Predictions of a model fitted to DFT for known or invented materials (not first-principles results):

With ML-r²SCAN+rVV10 with HSE06 band edges, we obtain for tetragonal NiF₂(100) with a tetragonal ScVO₄(101) overlayer a valence band offset of ScVO₄ with respect to NiF₂ of 0.7 eV.